Surrogate-model predictions for possibly hypothetical materials

Formula & Space group & Theory & Width of the hyperbolic region [eV] \\
\hline
Chevrel-phase NdMo6S8 & - & ML-DFT-r2SCAN & 0.001 \\
Pt8SnB5 & C2/m & ML-DFT-r2SCAN & 0.000 \\
Y2Sc5Sn2B12Ru3 & P-6m2 & ML-DFT-r2SCAN & 0.000 \\
Fe3Ga2Au2 & C2/m & ML-DFT-r2SCAN & 0.000 \\